Machine-learning estimates for known or invented materials (not calculations).

When an Al<sub>0.875</sub>Ga<sub>0.125</sub>P<sub>0.6875</sub>Sb<sub>0.3125</sub>/In<sub>0.3125</sub>Ga<sub>0.6875</sub>As<sub>0.875</sub>P<sub>0.125</sub> heterostructure, strained to GaAs<sub>0.0625</sub>P<sub>0.9375</sub> (001) is calculated with ML-HSE06 with spin–orbit coupling (remark: this method failed a lab check), the electron barrier from the first layer into the second is 0.22 eV.

We ran ML-HSE06 with spin–orbit coupling on an Al<sub>0.8125</sub>In<sub>0.1875</sub>N/Ga<sub>0.25</sub>Al<sub>0.75</sub>N heterostructure, strained to GaN (10−10) (remark: this method failed a lab check) and found that its electron barrier from the first layer into the second is 0.53 eV.

We ran ML-HSE06 with spin–orbit coupling on a GaSb<sub>0.75</sub>As<sub>0.25</sub>/Zn<sub>0.375</sub>Cd<sub>0.25</sub>Mg<sub>0.375</sub>Se heterostructure, strained to InP (001) (remark: this method failed a lab check) and found that its electron barrier from the first layer into the second is -0.11 eV.

When a Ga<sub>0.125</sub>In<sub>0.875</sub>As/Ga<sub>0.1875</sub>In<sub>0.8125</sub>As heterostructure, strained to InP (001) is calculated with ML-HSE06 with spin–orbit coupling (remark: this method failed a lab check), the electron barrier from the first layer into the second is 0.02 eV.